Machine-learning estimates, not calculations

Task: estimate the ML-r2SCAN+rVV10 result for R-3c InF3(01-12) on I4/mcm Ba3SiO5(110).
Answer: ideal work of separation 2.1 J m⁻²

Task: estimate the ML-r2SCAN+rVV10 result for BaF$_{2}$(111) (fluorite structure) covered by Mo(110) (remark: this method failed a lab check: a work of adhesion's change between two substrates).
Answer: ideal work of separation 0.7 J m⁻²

Q: What does ML-r2SCAN+rVV10 give for a hexagonal Lu(10$\bar{1}$1)/monoclinic Ni$_{3}$Sn$_{4}$(100) junction?
A: The ideal work of separation is 3.6 J m⁻².

Task: estimate the ML-r2SCAN+rVV10 result for Pnma PtGe(001) on Pnnm CrB4(101).
Answer: ideal work of separation 2.4 J m⁻²

Q: What does ML-r2SCAN+rVV10 give for a tetragonal CuInS$_{2}$(103)/hexagonal AgCoO$_{2}$(0001) junction?
A: The ideal work of separation is 1.6 J m⁻².

Q: What does ML-r2SCAN+rVV10 give for a hexagonal YGa$_{2}$(11$\bar{2}$0)/hexagonal NbN(10$\bar{1}$1) junction?
A: The ideal work of separation is 2.8 J m⁻².

Task: estimate the ML-r2SCAN+rVV10 result for R3m BaTiO3(11-20) on Pbam PbZrO3(001).
Answer: ideal work of separation 1.2 J m⁻²

Q: What does ML-r2SCAN+rVV10 give for a hexagonal Hf$_{5}$Si$_{3}$(10$\bar{1}$1)/orthorhombic ScGe$_{2}$(021) junction?
A: The ideal work of separation is 3 J m⁻².

Q: What does ML-r2SCAN+rVV10 give for a cubic NdPt$_{2}$(111)/orthorhombic Co$_{2}$Si(001) junction?
A: The ideal work of separation is 3.5 J m⁻².

Task: estimate the ML-r2SCAN+rVV10 result for a tetragonal AlGaAs$_{2}$(112) [zincblende (110)]/orthorhombic Bi$_{2}$TeO$_{5}$(100) junction.
Answer: ideal work of separation 0.6 J m⁻²

Q: What does ML-r2SCAN+rVV10 give for a rhombohedral TeO$_{3}$(11$\bar{2}$0)/cubic Rb$_{2}$PbCl$_{6}$(110) junction?
A: The ideal work of separation is 0.4 J m⁻².

Q: What does ML-r2SCAN+rVV10 give for a hexagonal Si$_{3}$N$_{4}$(10$\bar{1}$0)/rhombohedral SnSb$_{2}$Te$_{4}$(0001) junction?
A: The ideal work of separation is 0.8 J m⁻².

Task: estimate the ML-r2SCAN+rVV10 result for a tetragonal HfH$_{2}$(101)/hexagonal BaAg$_{5}$(10$\bar{1}$0) junction.
Answer: ideal work of separation 1.6 J m⁻²

Q: What does ML-r2SCAN+rVV10 give for HfO$_{2}$(210) (polar orthorhombic hafnia structure) covered by Zr(0001) (remark: this method failed a lab check: a work of adhesion's change between two substrates)?
A: The ideal work of separation is 2.1 J m⁻².

Q: What does ML-r2SCAN+rVV10 give for Pm-3m SrTl(110) on I4/mcm W5Si3(110)?
A: The ideal work of separation is 2.2 J m⁻².

Task: estimate the ML-r2SCAN+rVV10 result for Sc-terminated ScB$_{2}$(11$\bar{2}$1) (aluminium diboride structure) covered by Ce(111) (remark: this method has passed no lab check, and failed one on pairs that react).
Answer: ideal work of separation 2.1 J m⁻²

Task: estimate the ML-r2SCAN+rVV10 result for a cubic LaMg(111)/tetragonal CrO$_{2}$(110) junction.
Answer: ideal work of separation 3.5 J m⁻²

Q: What does ML-r2SCAN+rVV10 give for a cubic BaNbO$_{3}$(100)/cubic AlSb(100) junction (remark: this method failed a lab check: work of separation)?
A: The ideal work of separation is 1.5 J m⁻².

Q: What does ML-r2SCAN+rVV10 give for a rhombohedral B$_{6}$O(0001)/cubic Li$_{2}$Te(111) junction?
A: The ideal work of separation is 0.7 J m⁻².

Task: estimate the ML-r2SCAN+rVV10 result for Pnma MgB4(001) on I4/mmm BaO2(110).
Answer: ideal work of separation 0.8 J m⁻²

Q: What does ML-r2SCAN+rVV10 give for a trigonal CaZn$_{2}$P$_{2}$(0001)/rhombohedral Bi$_{2}$Te$_{3}$(0001) junction?
A: The ideal work of separation is 0.4 J m⁻².

Task: estimate the ML-r2SCAN+rVV10 result for a cubic TbHg(100)/tetragonal BaSrTi$_{2}$O$_{6}$(110) [perovskite (100)] junction (remark: this method failed a lab check: work of separation).
Answer: ideal work of separation 2.3 J m⁻²

Task: estimate the ML-r2SCAN+rVV10 result for a cubic YP(100)/cubic TaIr$_{3}$(100) junction.
Answer: ideal work of separation 3.9 J m⁻²

Q: What does ML-r2SCAN+rVV10 give for a cubic TiN(100)/cubic Ti$_{3}$AlN(100) junction?
A: The ideal work of separation is 4 J m⁻².

Task: estimate the ML-r2SCAN+rVV10 result for a hexagonal Zr(0001)/orthorhombic YGe(001) junction.
Answer: ideal work of separation 2.6 J m⁻²

Q: What does ML-r2SCAN+rVV10 give for Pnma Cr3C(001) on I4/mcm Fe2B(101)?
A: The ideal work of separation is 5.7 J m⁻².

Task: estimate the ML-r2SCAN+rVV10 result for a hexagonal YCu$_{5}$(10$\bar{1}$0)/hexagonal NbB$_{2}$(10$\bar{1}$1) junction.
Answer: ideal work of separation 2.8 J m⁻²

Task: estimate the ML-r2SCAN+rVV10 result for Pnma CoB(001) on P-3m1 MgBe2N2(0001) (remark: this method failed a lab check: work of separation).
Answer: ideal work of separation 2.5 J m⁻²

Task: estimate the ML-r2SCAN+rVV10 result for a cubic ErSb(100)/cubic PbS(110) junction (remark: this method failed a lab check: work of separation).
Answer: ideal work of separation 0.7 J m⁻²

Task: estimate the ML-r2SCAN+rVV10 result for a cubic K(100)/orthorhombic Y$_{3}$TaO$_{7}$(010) junction (remark: this method failed a lab check: work of separation).
Answer: ideal work of separation 0.9 J m⁻²

Task: estimate the ML-r2SCAN+rVV10 result for a hexagonal VB$_{2}$(10$\bar{1}$2)/trigonal La$_{2}$O$_{2}$S(0001) junction (remark: this method failed a lab check: work of separation).
Answer: ideal work of separation 1.7 J m⁻²

Q: What does ML-r2SCAN+rVV10 give for a cubic SrMg(110)/cubic LuRh$_{2}$(110) junction?
A: The ideal work of separation is 2.7 J m⁻².